Surrogate-model predictions

compound  theory  remark  result
PdSi(011) on Ti₂Se(010)  ML-estimated r²SCAN+rVV10  -  ideal work of separation (W_sep) 2.94 J m-2
Ti₃AlC(111) on LiZn(100)  ML-estimated r²SCAN+rVV10  -  ideal work of separation (W_sep) 2.46 J m-2
Im-3m Mo(110) on Pnma BaBr2(001)  ML-estimated r²SCAN+rVV10  this method failed a lab check: work of separation  ideal work of separation (W_sep) 0.77 J m-2
Fm-3m YH2(111) on Im-3m Mo(100)  ML-estimated r²SCAN+rVV10  -  ideal work of separation (W_sep) 2.9 J m-2
ZrN(100) on cubic LaAlO₃(100)  ML-estimated r²SCAN+rVV10  this method failed a lab check: work of separation  ideal work of separation (W_sep) 1.68 J m-2
Ti₂N(210) on Bi₃Se₄(0001)  ML-estimated r²SCAN+rVV10  -  ideal work of separation (W_sep) 2.99 J m-2
Be₂C(111) on GaAs(111)A  ML-estimated r²SCAN+rVV10  -  ideal work of separation (W_sep) 0.59 J m-2
Co(0001)/wurtzite-type ZnO(10−10) stack  ML-estimated r²SCAN+rVV10  this method failed a lab check: a work of adhesion's change between two substrates  separation work 1.76 J m-2
PdAs₂(111) on Al(111)  ML-estimated r²SCAN+rVV10  -  ideal work of separation (W_sep) 2.25 J m-2
Ca(100) on LaMg₂(100)  ML-estimated r²SCAN+rVV10  -  ideal work of separation (W_sep) 1.25 J m-2
Pm-3n V3Ge(100) on C2221 Y3TaO7(010)  ML-estimated r²SCAN+rVV10  this method failed a lab check: work of separation  ideal work of separation (W_sep) 1.54 J m-2
Cmcm HfSi2(010) on I4/mmm In(001)  ML-estimated r²SCAN+rVV10  -  ideal work of separation (W_sep) 2.02 J m-2
I4/mcm Pt3Ge(112) on Im-3m Mo(110)  ML-estimated r²SCAN+rVV10  -  ideal work of separation (W_sep) 4.73 J m-2
LiPd(10-10) on Ti₂AlN(0001)  ML-estimated r²SCAN+rVV10  -  ideal work of separation (W_sep) 4.14 J m-2
AlAs(100) on ZnAl₂Se₄(001)  ML-estimated r²SCAN+rVV10  -  ideal work of separation (W_sep) 2.07 J m-2
P63/mmc Nd(0001) on P6/mmm MgB2(0001)  ML-estimated r²SCAN+rVV10  -  ideal work of separation (W_sep) 4.43 J m-2